Compound, Functional, Remark, Formation energy per atom [eV atom⁻¹]
amorphous aluminum hafnium silicon oxynitride (Al0.82Hf0.13Si0.05O0.88N0.474), ML-r2SCAN+rVV10, a learned potential made the glass, -2.56
amorphous Si0.43La0.3Y0.27O1.71, ML-r2SCAN+rVV10, a learned potential made the glass, -3.50
amorphous Zr0.53Y0.47O1.77, ML-r2SCAN+rVV10, a learned potential made the glass, -3.76
amorphous Si0.76B0.14Ge0.1O1.93, ML-r2SCAN+rVV10, a learned potential made the glass, -2.79
amorphous Zn0.55P0.3Ga0.15O1.52, ML-r2SCAN+rVV10, a learned potential made the glass, -2.08
amorphous Al0.43Hf0.32Ti0.25O1.78, ML-r2SCAN+rVV10, a learned potential made the glass, -3.42
amorphous hafnium tungsten oxynitride (Hf0.55W0.45O1.843N0.405), ML-r2SCAN+rVV10, a learned potential made the glass, -2.66
amorphous Sb0.31Te0.31Si0.28Ge0.1, ML-r2SCAN+rVV10, a learned potential made the glass, 0.10
Nb0.53Y0.25Si0.15In0.07 glass, ML-r2SCAN+rVV10, a learned potential made the glass, -0.13
amorphous Ge96La2Ga2 oxide, ML-r2SCAN+rVV10, a learned potential made the glass, -1.74
amorphous In0.42Sn0.29Si0.29O1.79, ML-r2SCAN+rVV10, a learned potential made the glass, -2.11
amorphous silicon magnesium oxynitride (Si0.85Mg0.15O0.67N0.787), ML-r2SCAN+rVV10, a learned potential made the glass, -1.87